# Learned estimates of DFT results for real and hypothetical materials (not first-principles results)

[ML-r2SCAN+rVV10] Rb₃Sr₂PaTe₆ (C2/m): effective mass (holes) = 2.14 m_e
[ML-r2SCAN+rVV10] NH₄In(HPO₃)₂ (P6₃mc): effective mass (holes) = 2.96 m_e
[ML-r2SCAN] K₉Li₃Ta₄O₁₆ (Fmm2): effective mass (holes) = 7.1 m_e
[ML-r2SCAN] NdRhF₆ (R-3m): effective mass (holes) = 10.2 m_e
[ML-r2SCAN+rVV10] C5H6Br2S5 (P-1): effective mass (holes) = 4.6 m_e
[ML-r2SCAN+rVV10] HfRuI₆ (P-31m): effective mass (holes) = 4.8 m_e
[ML-r2SCAN] OsAu2C9O9F6 (P31): effective mass (holes) = 12.0 m_e
[ML-r2SCAN+rVV10] C14H14N2O4Zn (Fddd): effective mass (holes) = 7.5 m_e
[ML-r2SCAN+rVV10] CsLi₂TlCl₆ (Cm): effective mass (holes) = 3.7 m_e
[ML-r2SCAN+rVV10] RbCu2SbBr6 (R-3): effective mass (holes) = 11.8 m_e
[ML-r2SCAN+rVV10] Sr₃SeO₂ (P2₁/m): effective mass (holes) = 1.24 m_e
[ML-r2SCAN] lanthanum metaphosphate (Cmcm): effective mass (holes) = 3.9 m_e
[ML-r2SCAN] ZrTiIr₂Sb₂ (Pm): effective mass (holes) = 0.79 m_e
[ML-r2SCAN+rVV10] Pr₂₄AgTe₃₂Rh₇ (P1): effective mass (holes) = 1.92 m_e
[ML-r2SCAN+U] La₁₂V₈Fe₃O₃₃ (P-1): effective mass (holes) = 7.6 m_e
[ML-r2SCAN+rVV10] C₁₆H₁₆N₂O₃Se (P2₁2₁2₁): effective mass (holes) = 9.5 m_e
[ML-r2SCAN] CaBiO2(NO3) (C2/m): effective mass (holes) = 2.55 m_e
[ML-r2SCAN] eta-uranium trioxide: effective mass (holes) = 2.94 m_e
[ML-r2SCAN+rVV10] Cs₂CaSrBr₆ (Fm-3m): effective mass (holes) = 2.03 m_e
[ML-r2SCAN] Rb2LiAs (P63/mmc): effective mass (holes) = 3.06 m_e
[ML-r2SCAN] Ag₂Cr₂PO₆ (C2/m): effective mass (holes) = 2.91 m_e
[ML-r2SCAN+rVV10] C23H28ClO3P (P1): effective mass (holes) = 16.5 m_e
[ML-r2SCAN+rVV10] NaRb₃H₄ (I4/mmm): effective mass (holes) = 1.20 m_e
[ML-r2SCAN] LiTl₂Ag₂H₂F₁₁ (P-1): effective mass (holes) = 10.6 m_e
[ML-r2SCAN] ScSbO₄ (P2₁/c): effective mass (holes) = 2.01 m_e
[ML-r2SCAN] LiSr₂CuAs₂ (P-6m2): effective mass (holes) = 0.279 m_e
[ML-r2SCAN+rVV10] K₂Ag₂GeI₆ (C2/m): effective mass (holes) = 1.09 m_e
[ML-r2SCAN] Cs4CdCuSn2 (P-1): effective mass (holes) = 2.09 m_e
[ML-r2SCAN+rVV10] BaIn2Se2 (R-3m): effective mass (holes) = 0.287 m_e
[ML-r2SCAN+rVV10] AgMgGaSe3 (Cc): effective mass (holes) = 0.97 m_e
[ML-r2SCAN] lithium chlorate (Pna2₁): effective mass (holes) = 6.8 m_e
[ML-r2SCAN+rVV10] CsTlGa₂F₈ (R-3): effective mass (holes) = 8.2 m_e